# ML estimates for possibly hypothetical materials (not simulated directly)

crystal & symmetry & system & theory & remark & result \\
\hline
platinum tetrafluoride (PtF4) & Fdd2, no. 43 & vanadium substitutional on Pt, growth conditions giving the lowest defect formation energy & ML-r2SCAN with HSE06 band edges & further charges may be stable & formation energy with Fermi level in mid gap 0.62 eV \\
RbBeScO3 & P2_1/m, no. 11 & O vacancy (VO), growth conditions giving the lowest defect formation energy & ML-r2SCAN with HSE06 band edges & further charges may be stable & formation energy with Fermi level in mid gap 0.47 eV \\
In3GaO6 & R-3 & interstitial Cl & an ML model of the study of a defect (r2SCAN, against HSE06's band edges, with one trapped carrier's self-interaction removed) & further charges may be stable & defect's formation energy in mid-gap, under the growth that favours it 4.77 eV \\
Tb3HfZr2Ni7Bi7 & I-42m, no. 121 & Sn substitutional on Bi (SnBi), growth conditions giving the lowest defect formation energy & ML-r2SCAN with HSE06 band edges & further charges may be stable & formation energy with Fermi level in mid gap 0.12 eV \\
CN & P2_12_12_1, no. 19 & interstitial N (N(i)) & an ML model of the study of a defect (r2SCAN, against HSE06's band edges) & further charges may be stable & defect's formation energy in mid-gap, under the growth that favours it 4.80 eV \\
Ra3Ge4P6 & P2_1/m, no. 11 & P vacancy (VP), growth conditions giving the lowest defect formation energy & ML-r2SCAN with HSE06 band edges & further charges may be stable & formation energy with Fermi level in mid gap 1.07 eV \\
Rb6Cd2Br3Cl7 & Cm & S on Cl's site & an ML model of the study of a defect (r2SCAN+rVV10, against HSE06's band edges, with one trapped carrier's self-interaction removed) & further charges may be stable & defect's formation energy in mid-gap, under the growth that favours it 1.09 eV \\
Sr4Sb2O9 & P1, no. 1 & C substitutional on Sb (CSb) & an ML model of the study of a defect (r2SCAN, against HSE06's band edges, with one trapped carrier's self-interaction removed) & further charges may be stable & defect's formation energy in mid-gap, under the growth that favours it 2.39 eV \\
Ag3NbS4 & P-43m, no. 215 & Ta substitutional on Nb (TaNb), growth conditions giving the lowest defect formation energy & ML-r2SCAN+rVV10 with HSE06 band edges & further charges may be stable & formation energy with Fermi level in mid gap 0.16 eV \\
ScBaPO & R-3m, no. 166 & Sc vacancy (VSc), growth conditions giving the lowest defect formation energy & ML-r2SCAN with HSE06 band edges & further charges may be stable & formation energy with Fermi level in mid gap 2.76 eV \\
Sc2Te2S & R-3m, no. 166 & antisite S on the Sc sublattice (SSc), growth conditions giving the lowest defect formation energy & ML-r2SCAN+rVV10 with HSE06 band edges & further charges may be stable & formation energy with Fermi level in mid gap 2.60 eV \\
Ag2ZnIn2S5 & I-42d, no. 122 & Sr substitutional on Ag (SrAg) & an ML model of the study of a defect (r2SCAN+rVV10, against HSE06's band edges) & further charges may be stable & defect's formation energy in mid-gap, under the growth that favours it 1.05 eV \\